crystal	theory	remark	ideal work of separation [J m-2]
BL AgNH₃I	ML-r2SCAN+rVV10	this method failed a lab check	0.303
BL NbSeS	ML-r2SCAN+rVV10	this method failed a lab check	0.370
BL RhLaS₄	ML-r2SCAN+rVV10	this method failed a lab check	0.426
BL Cu₂N₄S₃Cl₂	ML-r2SCAN+rVV10	this method failed a lab check	0.253
BL PdSC₂	ML-r2SCAN+rVV10	this method failed a lab check	0.321
BL CaMgP₂Te₆	ML-r2SCAN+rVV10	this method failed a lab check	0.250
BL In₂Ge₄O₁₁	ML-r2SCAN+rVV10	this method failed a lab check	0.408
BL GaGeSe	ML-r2SCAN+rVV10	this method failed a lab check	0.251
BL ScHSb	ML-r2SCAN+rVV10	this method failed a lab check	0.381
BL SnBi₂S₄	ML-r2SCAN+rVV10	this method failed a lab check	0.280
BL YSe₃	ML-r2SCAN+rVV10	this method failed a lab check	0.372
BL AlGaS₃	ML-r2SCAN+rVV10	this method failed a lab check	0.271
BL HfSe₃	ML-r2SCAN+rVV10	this method failed a lab check	0.339
BL CrTe₂	ML-r2SCAN+rVV10	this method failed a lab check	0.509
BL TiVS₄	ML-r2SCAN+rVV10	this method failed a lab check	0.344
BL GaGeO	ML-r2SCAN+rVV10	this method failed a lab check	0.319
bilayer GeBi2Te4	ML-r2SCAN+rVV10	this method failed a lab check	0.314
bilayer IrNiTe4	ML-r2SCAN+rVV10	this method failed a lab check	0.747
BL RuOBr₂	ML-r2SCAN+rVV10	this method failed a lab check	0.276
BL NiS₃	ML-r2SCAN+rVV10	this method failed a lab check	0.402
BL CrTaS₄	ML-r2SCAN+rVV10	this method failed a lab check	0.322
BL TiSeTe	ML-r2SCAN+rVV10	this method failed a lab check	0.338
BL Mg(OH)₂	ML-r2SCAN+rVV10	this method failed a lab check	0.553
BL TaSe₂	ML-r2SCAN+rVV10	this method failed a lab check	0.359